Surrogate-model predictions (not calculations):

Formula	Space group	Functional	Abbe number (ν_d)
NbO₅V	No. 14	ML-r2SCAN shifted to the HSE06 gap	15.2
BaZn2Hf2O7	I4/mmm	ML-r2SCAN shifted to the HSE06 gap	41.6
Al₂Yb₄O₉	No. 14	ML-r2SCAN shifted to the HSE06 gap	55.8
CdMgS₂	No. 8	ML-r2SCAN shifted to the HSE06 gap	16.4
C11H16ClNO2	C2	ML-r2SCAN+rVV10 shifted to the HSE06 gap	31.9
RbBa2Fe2F11	I4/mmm	ML-r2SCAN+U shifted to the HSE06 gap	57.0
Na₅K₅Cl₂F₈	No. 113	ML-r2SCAN+rVV10 shifted to the HSE06 gap	71
SnH₄N₅Cl	No. 9	ML-r2SCAN+rVV10 shifted to the HSE06 gap	32.6
Fe₂Ra₂O₅	No. 55	ML-r2SCAN+U shifted to the HSE06 gap	17.2
PtK₂Cl₅	No. 62	ML-r2SCAN+rVV10 shifted to the HSE06 gap	6.01
CaZn₃P₄O₁₄	No. 14	ML-r2SCAN+U shifted to the HSE06 gap	75
YInWO6	P42nm	ML-r2SCAN shifted to the HSE06 gap	23.0